compound  symmetry  system  theory  remark  result
W(110) on NaCl(110) (rock salt structure)  -  -  ML-r2SCAN+rVV10 with HSE06 band edges  -  electron barrier 2.11 eV
strontium molybdate(VI)  No. 14  (011) face, from the bulk band edges  ML-r2SCAN meta-GGA  -  ionization energy 7.70 eV
TaO2(100) (P4_2/mnm) on top of CdS(111)A (F-43m), lattice match 3  -  -  ML-r2SCAN+rVV10 with HSE06 band edges  this method failed a lab check  electron barrier -0.08 eV
RaTh2Ge2O9  P1  -  ML-r2SCAN meta-GGA  -  static permittivity 17.2
Mn2SrCa4O9  No. 150  -  ML-r2SCAN+U  -  hole mass 9.0 m_e
Fe2V3GaSe6O24  No. 1  -  ML-r2SCAN+U  -  energy of formation -1.50 eV/atom
Cd2SeTe(110) with a ScGa3 overlayer  -  -  ML-r2SCAN with HSE06 band edges  this method failed a lab check  electron barrier -0.24 eV
NbSr2O3N  No. 63  -  ML-r2SCAN meta-GGA  -  electronic permittivity 5.87
NbFeEu2Se7  No. 74  -  ML-r2SCAN meta-GGA  -  energy of formation -1.18 eV/atom
Sr3Al3NbSi2O14  P321  Sr migration by the interstitial mechanism, charge: 2, path: the easiest  ML-HSE06 on a learned potential's paths  -  migration barrier 0.73 eV
amorphous Ba0.8Al0.2O1.1 on 4H-SiC  -  -  ML-r2SCAN with hybrid band edges  a learned potential made the glass; this method failed a lab check  electron barrier 0.05 eV
amorphous Al0.5B0.5O1.09N0.27 on 4H-SiC  -  -  ML-r2SCAN with hybrid band edges  a learned potential made the glass; this method failed a lab check  electron barrier 1.83 eV
amorphous germanium-silicon-tellurium-selenium (20 at.% Ge, 19 at.% Si, 29 at.% Te and 32 at.% Se)  -  -  ML-r2SCAN+D3  a learned potential made the glass  formation energy -0.12 eV/atom
In0.6875Ga0.3125As0.5P0.5/In0.1875Al0.5625Ga0.25As heterojunction on GaAs(001)  -  -  ML-HSE06 + spin-orbit coupling  this method failed a lab check  hole barrier from the first layer into the second 0.18 eV
GaN(0001) with a ScNiGa2 overlayer  -  -  ML-r2SCAN meta-GGA  -  interface energy 0.52 J/m²
Mg(10-10) contact to monolayer HfS2  -  -  ML-r2SCAN+rVV10  -  unrelaxed work of separation 0.83 J/m²
InGaAs (In content 87.5%)/In0.75Ga0.25As0.1875P0.8125 heterojunction on In0.375Al0.625As(001)  -  -  ML-HSE06 + spin-orbit coupling  this method failed a lab check  hole barrier from the first layer into the second 0.49 eV
FeZr3(110) slab  No. 123  -  an ML model of the study of adsorption in HSE06 (starting from r2SCAN+rVV10's structures)  -  adsorption energy of CO by HSE06 -3.27 eV
magnesium gallium oxide  No. 74  -  ML-r2SCAN meta-GGA  -  static permittivity 9.9
CoCuRbF6  No. 102  -  ML-HSE06 hybrid DFT  -  predicted band gap 3.37 eV
a-(Sr0.63Mg0.37)O  -  -  ML-r2SCAN meta-GGA  a learned potential made the glass  static dielectric constant 12.9
InZrFe2(011) slab  No. 51  -  ML-r2SCAN meta-GGA  -  work function 4.00 eV
CaAl2In6Te2Se11  Cccm  (011) surface  ML-r2SCAN+rVV10  -  ionization energy 5.90 eV
BiSb7Te12  C2/m  Pb on Bi's site, in the growth that favours it most  ML-r2SCAN+rVV10 with HSE06 band edges  further charges may be stable  formation energy with Fermi level in mid gap -0.25 eV